Rough figures, taken from calculations and perturbed at random.

Applied to the F–vacancy pair moving on the O sublattice in hafnia (HfO$_{2}$) (Pca2$_{1}$, No. 29, polar orthorhombic, triply positive) (remark: The guest and the vacancy have formal charges of one sign, so they may repel, and be kept together only by the definition), approximate r2SCAN gives the E$_{mig}$ along [0 0 1] as about 0.67 eV.
If approximate r2SCAN is used for interstitial Na diffusion in zirconium silicate (ZrSiO$_{4}$) (I4$_{1}$/amd, No. 141, zircon-type, singly positive), the resulting E$_{mig}$ along [0 0 1] is 0.64 eV.
According to approximate r²SCAN+rVV10 with HSE06 band edges, the E$_{c}$(film) - E$_{c}$(substrate) for P63/mmc MoS2(0001) on Pnma Zr3N4(100) equals about -0.67 eV.
Estimated energy of the highest saddle point for an impurity jump for the F–vacancy pair moving on the O sublattice in hafnium silicate (HfSiO$_{4}$) (I4$_{1}$/amd, No. 141, zircon-type, triply positive) (remark: The guest and the vacancy have formal charges of one sign, so they may repel, and be kept together only by the definition; The r2SCAN search in 324 sites also met a path whose top is at only about 1.7 eV) (approximate HSE06): 2.0 eV.
System: C on O's site next to Sr on Hf's site in HfZrO4 (Pc, an ordered alloy) (remark: the host may rearrange around C_O–Sr_Hf(+2)); functional: approximate r2SCAN; metastable (+/2+) thermodynamic transition level above the valence band edge: about 2.11 eV.
For C on O's site next to C on O's site in α-quartz SiO2 (P3221), the binding energy (energy cost of separating the pair) for neutral pair from neutral constituents at the approximate HSE06 level of theory is about 4.84 eV.
